Estimated by a model fitted to DFT

3C-SiC (space group F-43m), Br on Si's site next to In on Si's site
functional: surrogate HSE
remark: shallow levels aren't counted
transition level ε(2+/+) measured from the VBM: 1.08 eV

2H-MoS2 (space group P63/mmc), interstitial H next to interstitial vanadium (V, which isn't a vacancy)
functional: ML-predicted HSE
remark: shallow levels aren't counted
transition level ε(+/0) measured from the VBM: 1.05 eV

hexagonal gallium(III) nitride, Mn–Lu defect pair (Mn_Ga–Lu_Ga)
functional: ML-predicted HSE
remark: shallow levels aren't counted
transition level ε(+/0) measured from the VBM: 0.88 eV

IGZO (InGaZnO4) (space group P2/m, #10), N–Te defect pair (N_i–Te_O), long-range-ordered alloy
functional: ML-predicted HSE
remark: shallow levels aren't counted
transition level ε(+/0) measured from the VBM: 1.98 eV

diamond-cubic Ge (space group Fd-3m), F on Ge's site next to a vacancy of Ge
functional: ML-estimated HSE
remark: shallow levels aren't counted
transition level ε(+/0) measured from the VBM: 0.06 eV

monoclinic HfO2 (space group P21/c), Mn on Hf's site next to Ti on Hf's site
functional: ML-predicted HSE
remark: shallow levels aren't counted
transition level ε(2+/+) measured from the VBM: 0.51 eV

alpha-Al2O3 (space group R-3c), Ga on Al's site next to Sn on Al's site
functional: ML-HSE
remark: shallow levels aren't counted
transition level ε(-/3-) measured from the VBM: 7.68 eV

C (space group Fd-3m), Bi on C's site next to P on C's site
functional: estimated HSE
remark: shallow levels aren't counted
transition level ε(+/0) measured from the VBM: 2.13 eV

rutile germania, C–Be defect pair (C_i–Be_i)
functional: ML-estimated HSE
remark: shallow levels aren't counted
transition level ε(2+/+) measured from the VBM: 3.35 eV

beta-silicon nitride, Fe–La defect pair (Fe_i–La_Si)
functional: ML-estimated HSE
remark: shallow levels aren't counted
transition level ε(-/3-) measured from the VBM: 5.74 eV

monoclinic ZrO2 (space group P21/c), Nb on Zr's site next to Ti on Zr's site
functional: ML-estimated HSE
remark: shallow levels aren't counted
transition level ε(2+/+) measured from the VBM: 0.23 eV

HZO (HfZrO4) (space group Pc, #7), N–In defect pair (N_i–In_Zr), long-range-ordered alloy
functional: ML-HSE
remark: shallow levels aren't counted
transition level ε(3+/2+) measured from the VBM: 0.72 eV

bixbyite In2O3 (space group Ia-3), C on O's site next to interstitial Be
functional: ML-predicted HSE
remark: shallow levels aren't counted
transition level ε(8+/6+) measured from the VBM: 0.98 eV

cubic indium(III) phosphide (space group F-43m, #216), Mn–Te defect pair (Mn_i–Te_P)
functional: ML-estimated HSE
remark: shallow levels aren't counted
transition level ε(2+/+) measured from the VBM: 0.67 eV

h-BN (space group P63/mmc), Se on N's site next to interstitial H
functional: ML-HSE
remark: shallow levels aren't counted
transition level ε(2+/0) measured from the VBM: 1.52 eV

diamond cubic Si (space group Fd-3m), Ge on Si's site next to a vacancy of Si
functional: estimated HSE
remark: shallow levels aren't counted
transition level ε(-/2-) measured from the VBM: 1.04 eV

hexagonal La2O3 (space group P-3m1), interstitial Be next to interstitial N
functional: ML-estimated HSE
remark: shallow levels aren't counted
transition level ε(3+/+) measured from the VBM: 2.12 eV

zinc blende gallium(III) arsenide (space group F-43m, #216), Cr–vacancy defect pair (Cr_i–V_As)
functional: surrogate HSE
remark: shallow levels aren't counted
transition level ε(+/0) measured from the VBM: 0.63 eV

rutile stannic oxide (space group P42/mnm, #136), Cu–K defect pair (Cu_i–K_Sn)
functional: ML-predicted HSE
remark: shallow levels aren't counted
transition level ε(0/-) measured from the VBM: 1.21 eV

sphalerite zinc(II) selenide, Na–Si defect pair (Na_i–Si_Zn)
functional: ML-estimated HSE
remark: shallow levels aren't counted
transition level ε(3+/+) measured from the VBM: 1.5 eV

periclase (magnesia), Re–Li defect pair (Re_Mg–Li_Mg)
functional: ML-estimated HSE
remark: shallow levels aren't counted
transition level ε(0/-) measured from the VBM: 5.29 eV

zinc blende SiGe, Cu–C defect pair (Cu_i–C_i), long-range-ordered alloy
functional: surrogate HSE
remark: shallow levels aren't counted
transition level ε(0/-) measured from the VBM: 0.61 eV

alpha-quartz silicon dioxide, N–Te defect pair (N_i–Te_O)
functional: ML-HSE
remark: shallow levels aren't counted
transition level ε(+/0) measured from the VBM: 3.49 eV

2H-aluminum nitride, Mn–C defect pair (Mn_i–C_N)
functional: estimated HSE
remark: shallow levels aren't counted
transition level ε(0/-) measured from the VBM: 4.38 eV

wurtzite BeO (space group P63mc), Ta on Be's site next to a vacancy of Be
functional: ML-predicted HSE
remark: shallow levels aren't counted
transition level ε(3+/2+) measured from the VBM: 0.04 eV

monoclinic gallium(III) oxide, Fe–Fe defect pair (Fe_Ga–Fe_Ga)
functional: ML-HSE
remark: shallow levels aren't counted
transition level ε(+/0) measured from the VBM: 0.67 eV